Estimates for ideal, clean interfaces

{"compound": "Fm-3m LaSe(100) on Im-3m Na(110)", "method": "surrogate r²SCAN+rVV10", "work per unit area to separate the interface into two free surfaces [J/m^2]": 0.42}
{"compound": "iridium oxide (110)/LaGa₂(0001) interface", "method": "surrogate r²SCAN+rVV10", "work per unit area to separate the interface into two free surfaces [J/m^2]": 4.38}
{"compound": "P4132 Mo3Al2C(110) on I-42d ZnGeAs2(110)", "method": "surrogate r²SCAN+rVV10", "remark": "this method failed a lab check: work of separation", "work per unit area to separate the interface into two free surfaces [J/m^2]": 2.17}
{"compound": "PrMg(110)/La₂TiO₅(001) interface", "method": "surrogate r²SCAN+rVV10", "remark": "this method failed a lab check: work of separation", "work per unit area to separate the interface into two free surfaces [J/m^2]": 1.87}
{"compound": "CuZn(110)/PtCoO₂(11−20) (delafossite structure) interface", "method": "surrogate r²SCAN+rVV10", "remark": "this method has passed no lab check, and failed one on pairs that react", "reversible work per unit area to separate the interface into two free surfaces [J/m^2]": 2.35}
{"compound": "P4/nmm SrHCl(001) on P63/mmc BN(0001)", "method": "surrogate r²SCAN+rVV10", "work per unit area to separate the interface into two free surfaces [J/m^2]": 0.22}
{"compound": "thorium monotelluride (110)/Nb₃Au(100) interface", "method": "surrogate r²SCAN+rVV10", "work per unit area to separate the interface into two free surfaces [J/m^2]": 2.57}
{"compound": "Cmcm BaPd(010) on Fm-3m Na2Te(111)", "method": "surrogate r²SCAN+rVV10", "remark": "this method failed a lab check: work of separation", "work per unit area to separate the interface into two free surfaces [J/m^2]": 0.47}